Values estimated by a neural network for possibly hypothetical materials:

Sc5CrNi6O15 (scandium chromium nickel oxide) in #140 was studied in ML-r2SCAN+U, where its distance to the next valence band of its spin equals 0.011 eV.